We used a machine-learned model to estimate what the named method would give for every value below; these are not calculations or measurements. Some random noise has been added.

For reference, the surrogate HSE binding energy E<sub>b</sub> (neutral defects, positive if bound) for the complex formed by Ag at a substitutional site and Ge at a substitutional site in Si-I is -0.1 eV.
When the defect in germanium (Ge) made by adding a single Zr interstitial to the vacancy-dopant cluster Bi4V is treated with surrogate HSE, the trap binding energy (last interstitial only, all species neutral, positive if trapped) is 1.0 eV.
Surrogate HSE predicts the binding energy (neutral pair from neutral constituents, positive if bound) for Pt on Ge's site next to Ti on Ge's site in diamond-cubic Ge (Fd-3m) to be 1.3 eV.
Within surrogate HSE, the binding energy (positive if they attract) (between neutral defects) for Au on Si's site next to Sr on Ge's site in zinc-blende SiGe (F-43m, an ordered alloy) comes to about 2.0 eV.
At the surrogate HSE level, the E_b (neutral pair from neutral constituents, positive = bound) for Mn on Ge's site next to Zn on Si's site in zinc-blende SiGe (F-43m, an ordered alloy) is about 0.6 eV.
